Machine-learning estimates:

ZnCoGeO4 (space group P4_122)
functional: ML-r2SCAN+U
conduction-band effective mass parallel to the ab plane: 0.31 m_0

Zn2SnSiSb4 (space group I-4)
functional: ML-r2SCAN+rVV10
conduction-band effective mass parallel to the ab plane: 0.132 m_0

AlTlTeO6 (space group P-31c)
functional: ML-r2SCAN
conduction-band effective mass parallel to the ab plane: 0.267 m_0

Ba3In2MoO9 (space group P-3m1)
functional: ML-r2SCAN
conduction-band effective mass parallel to the ab plane: 2.63 m_0

RaAl4As2O12 (space group I4/m)
functional: ML-r2SCAN
conduction-band effective mass parallel to the ab plane: 0.55 m_0

(XeF2)(ClF5) (space group I4/m)
functional: ML-r2SCAN+rVV10
conduction-band effective mass parallel to the ab plane: 3.3 m_0

Ba5Y8Zn4O21 (space group I4/m)
functional: ML-r2SCAN
conduction-band effective mass parallel to the ab plane: 4.2 m_0

KWO4 (space group I4_1/a)
functional: ML-r2SCAN
conduction-band effective mass parallel to the ab plane: 6.9 m_0